Approximate values: calculated results with some random noise added.

Approximate r2SCAN meta-GGA | Pb in place of Ge or Si at the interface of Si0.5Ge0.5 on Si(110) (1.19×10¹⁴ per cm²) (remark: the alloy is an ordered stand-in) | E(impurity in Si0.5Ge0.5) − E(impurity in Si) | 0.07 eV
The partition energy in In0.5Al0.5P relative to In0.5Ga0.5P for Ge replacing Al, Ga or In at the interface of In0.5Al0.5P grown on (001) In0.5Ga0.5P (at a coverage of 1.55 × 10¹⁴ atoms cm⁻²), according to approximate r2SCAN meta-GGA, is about 0.0 eV.
The approximate HSE06 hybrid DFT number for the partition energy in In0.5Al0.5As relative to In0.5Ga0.5As of interstitial Cl at the In0.5Al0.5As/In0.5Ga0.5As(001) interface (at a coverage of 1.44 × 10¹⁴ atoms cm⁻²) is about -0.3 eV.
The short answer is that the approximate HSE06 hybrid DFT partition energy in In0.25Ga0.75As relative to GaAs for Zn substituting for Ga or In at the In0.25Ga0.75As/GaAs(001) interface (at a coverage of 1.56 × 10¹⁴ atoms cm⁻²) is about -0.14 eV.
The value we adopt for the approximate HSE06 hybrid DFT E(impurity in Si0.5Ge0.5) − E(impurity in Si) of interstitial O at the Si0.5Ge0.5/Si(110) interface (at a coverage of 1.19 × 10¹⁴ atoms cm⁻²) (remark: the alloy is an ordered stand-in) is -0.2 eV.
For Se incorporated on Ge or Si sites at the boundary between the Si0.75Ge0.25 layer and the underlying Si(001) (at a coverage of 1.69 × 10¹⁴ atoms cm⁻²) (remark: the alloy is an ordered stand-in), approximate HSE06 hybrid DFT gives the E(impurity in Si0.75Ge0.25) − E(impurity in Si) as -0.1 eV.
The approximate r2SCAN meta-GGA partition energy in Al0.25Ga0.75As relative to GaAs for Ge substituting for Al or Ga at the Al0.25Ga0.75As/GaAs(001) interface (at a coverage of 1.56 × 10¹⁴ atoms cm⁻²) is about -0.01 eV.
If you need the partition energy in AlN relative to GaN for Be substituting for Al or Ga at the AlN/GaN(0001) interface (at a coverage of 2.85 × 10¹⁴ atoms cm⁻²), approximate HSE06 hybrid DFT gives 0.00 eV.
Approximate r2SCAN meta-GGA partition energy in In0.5Al0.5P relative to In0.5Ga0.5P for Be replacing Al, Ga or In at the interface of In0.5Al0.5P grown on (001) In0.5Ga0.5P (at a coverage of 1.55 × 10¹⁴ atoms cm⁻²): 0.07 eV.
The table lists the approximate HSE06 hybrid DFT partition energy in In0.5Ga0.5As relative to InP for S substituting for As or P at the In0.5Ga0.5As/InP(001) interface (at a coverage of 1.43 × 10¹⁴ atoms cm⁻²) as 0.05 eV.
For interstitial Li at the Si0.5Ge0.5/Si(001) interface (at a coverage of 1.69 × 10¹⁴ atoms cm⁻²) (remark: the alloy is an ordered stand-in), we find the approximate r2SCAN meta-GGA E(impurity in Si0.5Ge0.5) − E(impurity in Si) to be -0.08 eV.
For Sb incorporated on Ge or Si sites at the boundary between the Si0.5Ge0.5 layer and the underlying Si(111) (at a coverage of 1.95 × 10¹⁴ atoms cm⁻²) (remark: the alloy is an ordered stand-in), the approximate r2SCAN meta-GGA E(impurity in Si0.5Ge0.5) − E(impurity in Si) is 0.1 eV.
For a system consisting of Si substituting for Al or Ga at the AlAs/GaAs(001) interface (at a coverage of 1.56 × 10¹⁴ atoms cm⁻²), the approximate r2SCAN meta-GGA partition energy in AlAs relative to GaAs is about 0.0 eV.
For the E(impurity in Si0.5Ge0.5) − E(impurity in Si) of B incorporated on Ge or Si sites at the boundary between the Si0.5Ge0.5 layer and the underlying Si(110) (at a coverage of 1.19 × 10¹⁴ atoms cm⁻²) (remark: the alloy is an ordered stand-in), approximate r2SCAN meta-GGA yields about -0.35 eV.
The approximate HSE06 hybrid DFT value of the partition energy in AlN relative to GaN for interstitial Cu at the AlN/GaN(0001) interface (at a coverage of 2.85 × 10¹⁴ atoms cm⁻²) is 0.89 eV.
For a system consisting of substitutional P on Ge or Si sites at the Si0.5Ge0.5/Ge(001) interface (at a coverage of 1.55 × 10¹⁴ atoms cm⁻²) (remark: the alloy is an ordered stand-in), the approximate r2SCAN meta-GGA E(impurity in Si0.5Ge0.5) − E(impurity in Ge) is about -0.4 eV.
The approximate HSE06 hybrid DFT value of the partitioning energy (bulk Ge minus bulk Si) for Na as an interstitial at the interface of Ge on Si(110) (1.59×10¹⁴ per cm²) is about -0.31 eV.
